formula  space group  case  theory  remark  result
Zn3BePo4  P-43m  Be vacancy, in the growth that favours it most  ML-r2SCAN with HSE06 band edges  further charges may be stable  formation energy ΔE$_f$ with the Fermi level at the center of the bandgap 0.2 eV
tetragonal SrPt$_2$Y$_2$  I4/mmm, tetragonal  -  ML-DFT-r2SCAN  -  resistivity ρ at 300 K 34 micro-ohm cm
orthorhombic ordered Hg$_{0.5}$Cd$_{0.5}$Se  Pmc2$_1$, orthorhombic  -  ML-r2SCAN+rVV10  -  m$_h$* 0.8 m_e
orthorhombic HfO$_2$ (hafnium(IV) oxide)  Pnma, orthorhombic  Br incorporated on the O sublattice (Br$_{O}$)  ML-DD-RSH-CAM  further charges may be stable  transition level ε(+1/0) measured from the VBM 5.6 eV